Machine-learning estimates, not calculations

[ML-HSE06] HfO2 (space group Pca21), Be_Hf-F_O pair (remark: shallow levels aren't counted): transition level below conduction band (+2/+1) = 5.37 eV
[surrogate HSE06] 4H-SiC (space group P63mc), substitutional Lu on the C sublattice next to a Co interstitial (remark: shallow levels aren't counted): ε(+2/+1) measured down from the conduction band edge = 2.05 eV
[ML-predicted HSE06] monoclinic ZrO2, single C atom replacing Zr next to Cl on the O sublattice (remark: shallow levels aren't counted): transition level above valence band (-3/-4) = 5.09 eV